CaGeLi3NbTe6 [C2]
functional: ML-r2SCAN+rVV10
effective hole mass: 0.64 mₑ

3C-Ag (111) on a cubic GaP (100) substrate
functional: ML-r2SCAN+rVV10
remark: this method failed a lab check
ideal work of separation: 1.45 J/m²

As2CdO8Th [I-4m2]
functional: ML-r2SCAN+U
G-modulus: 44.0 GPa

C8H16N4O5 [P2_1]
functional: ML-r2SCAN+rVV10
effective mass of electrons: 9.3 mₑ

Ba3NaCaTa2Bi3O15 [P1]
functional: ML-DFT-r2SCAN
remark: without LO-TO splitting
top zone-centre optical mode: 756 1/cm

Ta2V3Ni [R-3m]
functional: ML-DFT-r2SCAN
bulk modulus K: 220 GPa

CuKNd2S4 [Cmcm]
functional: ML-DFT-r2SCAN
G-modulus: 28.8 GPa

non-crystalline Si₁₅.₇Y₁₅.₃Ta₆.₄O₄₆.₉N₁₅.₆
functional: ML-DFT-r2SCAN
remark: a learned potential made the glass
ΔE_form: -2.78 eV atom⁻¹

La8P3NTe4 [R-3m], (10-14) surface
functional: ML-r2SCAN+rVV10
surface energy: 0.71 J/m²

P4/mmm CuAu(001) on F-43m SiC(110)
functional: ML-r2SCAN+rVV10 with HSE06 band edges
remark: this method failed a lab check
n-type SBH: 0.73 eV

amorphous B48Ca22Si22Al8 oxide
functional: ML-r2SCAN+rVV10
remark: a learned potential made the glass
dens.: 2.43 g cm⁻³

rhombohedral CdCN2 (01-12)/TiO2 (110) [P4_2/mnm] interface, coincidence cell 2
functional: ML-r2SCAN+rVV10 with HSE06 band edges
Ev(CdCN2) - Ev(TiO2): 1.48 eV